{"compound": "a-SiO2/a-HfO2 interface with Tb–Eu oxide interlayer (cation ratio 75:25)", "method": "ML-r2SCAN", "remark": "a learned potential made the glass; this method failed a lab check; the HfO2 is largely crystalline", "V_t shift [V]": -0.424}
{"compound": "a-SiO2/a-HfO2 interface with Mg–Li oxide interlayer (cation ratio 75:25)", "method": "ML-r2SCAN", "remark": "a learned potential made the glass; this method failed a lab check; the HfO2 is largely crystalline", "V_t shift [V]": -0.532}
{"compound": "a-SiO2/a-HfO2 interface with Gd–Te oxide interlayer (cation ratio 75:25)", "method": "ML-r2SCAN", "remark": "a learned potential made the glass; this method failed a lab check; the HfO2 is largely crystalline", "V_t shift [V]": -0.466}
{"compound": "amorphous SiO2/HfO2 with an oxide layer of 75% Y and 25% Sm", "method": "ML-r2SCAN", "remark": "a learned potential made the glass; this method failed a lab check; the HfO2 is largely crystalline", "V_t shift [V]": -0.420}
{"compound": "a-SiO2/a-HfO2 interface with Sc–Eu oxide interlayer (cation ratio 75:25)", "method": "ML-r2SCAN", "remark": "a learned potential made the glass; this method failed a lab check; the HfO2 is largely crystalline", "V_t shift [V]": -0.186}
{"compound": "a-SiO2/a-HfO2 interface with Al–In oxide interlayer (cation ratio 75:25)", "method": "ML-r2SCAN", "remark": "a learned potential made the glass; this method failed a lab check; the HfO2 is largely crystalline", "V_t shift [V]": 0.093}
{"compound": "amorphous SiO2/HfO2 with an oxide layer of 50% Ge and 50% Y, at 3.6×10¹⁴ cations/cm²", "method": "ML-r2SCAN", "remark": "a learned potential made the glass; this method failed a lab check; the HfO2 is largely crystalline", "V_t shift [V]": -0.190}
{"compound": "a-SiO2/a-HfO2 interface with Dy–Tm oxide interlayer (cation ratio 50:50)", "method": "ML-r2SCAN", "remark": "a learned potential made the glass; this method failed a lab check; the HfO2 is largely crystalline", "V_t shift [V]": -0.316}
{"compound": "a-SiO2/a-HfO2 interface with Pm–Eu oxide interlayer (cation ratio 75:25)", "method": "ML-r2SCAN", "remark": "a learned potential made the glass; this method failed a lab check; the HfO2 is largely crystalline", "V_t shift [V]": -0.519}
{"compound": "a-SiO2/a-HfO2 interface with Eu–Ca oxide interlayer (cation ratio 75:25)", "method": "ML-r2SCAN", "remark": "a learned potential made the glass; this method failed a lab check; the HfO2 is largely crystalline", "V_t shift [V]": -0.537}
{"compound": "a-SiO2/a-HfO2 interface with Ho–Y oxide interlayer (cation ratio 75:25)", "method": "ML-r2SCAN", "remark": "a learned potential made the glass; this method failed a lab check; the HfO2 is largely crystalline", "V_t shift [V]": -0.352}
{"compound": "a-SiO2/a-HfO2 interface with V–W oxide interlayer (cation ratio 75:25)", "method": "ML-r2SCAN", "remark": "a learned potential made the glass; this method failed a lab check; the HfO2 is largely crystalline", "V_t shift [V]": -0.221}
{"compound": "a-SiO2/a-HfO2 interface with Ce–Dy oxide interlayer (cation ratio 75:25)", "method": "ML-r2SCAN", "remark": "a learned potential made the glass; this method failed a lab check; the HfO2 is largely crystalline", "V_t shift [V]": -0.458}
{"compound": "a-SiO2/a-HfO2 interface with Nb–Ti oxide interlayer (cation ratio 50:50)", "method": "ML-r2SCAN", "remark": "a learned potential made the glass; this method failed a lab check; the HfO2 is largely crystalline", "V_t shift [V]": -0.164}
{"compound": "a-SiO2/a-HfO2 interface with Ge–Sr oxide interlayer (cation ratio 50:50)", "method": "ML-r2SCAN", "remark": "a learned potential made the glass; this method failed a lab check; the HfO2 is largely crystalline", "V_t shift [V]": -0.633}
{"compound": "a-SiO2/a-HfO2 interface with Bi–Tc oxide interlayer (cation ratio 50:50)", "method": "ML-r2SCAN", "remark": "a learned potential made the glass; this method failed a lab check; the HfO2 is largely crystalline", "V_t shift [V]": -0.451}